Estimates for ideal, clean interfaces

According to ML-r²SCAN+rVV10, Pmmn Cu3Ge(001)/Fm-3m KH(100) (remark: this method failed a lab check: work of separation) has an ideal work of separation (W_sep) of 0.9 J/m².